crystal, symmetry, theory, workfunction [eV]
Au1 Co2 Rh6(1-11) surface, P-1, ML-DFT (r2SCAN), 5.0
Hf1 Ni2 Tm1(210) surface, Pmn21, ML-DFT (r2SCAN), 3.7